# Surrogate-model predictions for materials that may not exist

According to ML-hybrid DFT (HSE06), amorphous La54Si41Al5 oxynitride with 21% N (remark: a learned potential made the glass) has an estimated band gap (tail states included) of 4.3 eV.
According to ML-DFT (r2SCAN), melt-quenched amorphous Ta2O5-SiO2-Al2O3-TiO2 (molar ratio 23.9:43.5:21:11.6) (remark: a learned potential made the glass) has an estimated band gap (tail states included) of 3.4 eV.
At the ML-hybrid DFT (HSE06) level, melt-quenched amorphous SiO2-MgO (molar ratio 73:27) (remark: a learned potential made the glass) shows an estimated band gap (tail states included) of 5.6 eV.
At the ML-r²SCAN+D3 level, amorphous As26Ge16Te27Se31 (remark: a learned potential made the glass) shows an estimated electronic band gap ignoring tail states of 1.3 eV.
At the ML-hybrid DFT (HSE06) level, melt-quenched amorphous SiO2-Al2O3-TiO2 (molar ratio 71.9:19.8:8.4) (remark: a learned potential made the glass) shows an estimated band gap (tail states included) of 4.6 eV.
According to ML-DFT (r2SCAN), amorphous Si68Al32 oxynitride with 40% N (remark: a learned potential made the glass) has an estimated band gap (tail states included) of 3.6 eV.
At the ML-DFT (r2SCAN) level, melt-quenched amorphous Si0.79Sc0.13Ti0.08O1.34N0.4 (remark: a learned potential made the glass) shows an estimated band gap (tail states included) of 2.5 eV.
At the ML-hybrid DFT (HSE06) level, melt-quenched amorphous GeO2-Y2O3 (molar ratio 81:19) (remark: a learned potential made the glass) shows an estimated band gap (tail states included) of 4.8 eV.
According to ML-hybrid DFT (HSE06), amorphous Si46Sr40Ta14 oxynitride with 9% N (remark: a learned potential made the glass) has an estimated band gap (tail states included) of 4.6 eV.
At the ML-r²SCAN+D3 level, melt-quenched amorphous S66As28Si6 (remark: a learned potential made the glass) shows an estimated electronic band gap ignoring tail states of 2.3 eV.
At the ML-r²SCAN+D3 level, melt-quenched amorphous Se74Si15Sb11 (remark: a learned potential made the glass) shows an estimated electronic band gap ignoring tail states of 1.6 eV.
According to ML-DFT (r2SCAN), melt-quenched amorphous Si0.73Y0.14Sc0.13O1.03N0.56 (remark: a learned potential made the glass) has an estimated band gap (tail states included) of 3.4 eV.